cubic Be6SbAs3 in Ia-3, no. 206; ML-HSE06+D3; formation energy from the elements: -0.05 eV/atom
tetragonal Mo5Si2 in I-4m2, no. 119; ML-DFT-r2SCAN; formation energy from the elements: -0.27 eV/atom
LaLuO3(100) (Pnma)/ZrGeTe4(010) (Cmc2_1) junction; ML-r2SCAN+rVV10 with HSE06 band edges; VBO (LaLuO3 relative to ZrGeTe4): -2.19 eV
cubic (SF6)7(PF6) in Im-3m, no. 229; ML-DFT-r2SCAN; predicted band-gap energy: 0.00 eV
amorphous Ca70B26Zr4 oxynitride with 23% N; ML-r2SCAN+rVV10 (remark: a learned potential made the glass); E: 68 GPa
BaSr15Ti2CdCu6N16 in P-1; ML-DFT-r2SCAN; formation energy from the elements: -0.82 eV/atom
junction between β-Al1.25In0.25Ga0.5O3 and β-Al0.25In0.5Ga1.25O3 on β-Ga2O3(010); an ML model of a dielectric-dependent hybrid+SOC (remark: this method failed a lab check); VBO (β-Al1.25In0.25Ga0.5O3 relative to β-Al0.25In0.5Ga1.25O3): -0.28 eV
cubic LaFe in Fm-3m, no. 225, (1 0 0) surface; ML-DFT-r2SCAN; workfunction: 2.59 eV
orthorhombic TiV12Cr2W in Pnnn, no. 48; ML-r2SCAN, quasi-harmonic to first order; r²SCAN orientation-averaged coefficient of linear thermal expansion at room temperature: 7.9 ppm/K
GeTa2O7 in P2/c; ML-r2SCAN+rVV10; predicted band-gap energy: 3.49 eV
tetragonal Ca2ZnN2 in I4/mmm, no. 139, gadolinium substituting for zinc, growth conditions giving the lowest defect formation energy; ML-r2SCAN with HSE06 band edges (remark: further charges may be stable); E_form (EF at midgap): 2.21 eV
tetragonal CaSc2Sb2 in I4/mmm, no. 139; ML-DFT-r2SCAN; predicted band-gap energy: 0.00 eV
trigonal ScTiSbO6 in P312, no. 149; ML-DFT-r2SCAN; me*: 1.20 m0
monoclinic Mg2CrTi3S8 in P2_1/m, no. 11, (0 1 0) surface; ML-DFT-r2SCAN; workfunction: 4.75 eV
ScAl3C3(0001) (P6_3/mmc)/Xe(111) (Fm-3m) junction; ML-r2SCAN+rVV10 with HSE06 band edges; VBO (ScAl3C3 relative to Xe): 5.81 eV
orthorhombic Bi2O2(PbO3) in Aem2, no. 39; ML-PBE0; static dielectric constant: 37.5